Estimated by a model fitted to DFT

Task: estimate the ML-predicted DFT-HSE06 result for vacancy-assisted diffusion of substitutional Hf on Zn sites in zinc selenide (q=-2).
Answer: migration barrier 1.7 eV

Q: What does ML-estimated DFT-r2SCAN give for migration of the Y interstitial in silicon (q=+3)?
A: The migration barrier is 1.49 eV.

Task: estimate the ML-estimated DFT-r2SCAN result for vacancy-assisted diffusion of substitutional Sn on Cd sites in cadmium telluride (q=-2).
Answer: migration barrier 1.36 eV

Q: What does surrogate DFT-r2SCAN give for migration of the Mo interstitial in zircon-type hafnium silicate (I41/amd) (q=0)?
A: The migration barrier is 0.86 eV.

Task: estimate the surrogate DFT-r2SCAN result for vacancy-assisted diffusion of substitutional S on O sites in tetragonal tin monoxide (P4/nmm) (q=+2).
Answer: migration barrier 1.47 eV

Task: estimate the ML-predicted DFT-r2SCAN result for migration of the Ni interstitial in anatase titanium dioxide (I41/amd) (q=+4).
Answer: migration barrier 1.15 eV

Task: estimate the estimated DFT-HSE06 result for La migration by the vacancy mechanism in SiC (F-43m) (3C, on Si's site, paired with a vacancy of Si, charge -1).
Answer: migration barrier 4.84 eV

Task: estimate the ML-DFT-r2SCAN result for vacancy-assisted diffusion of substitutional Re on Ga sites in gallium antimonide (q=+1).
Answer: migration barrier 1.77 eV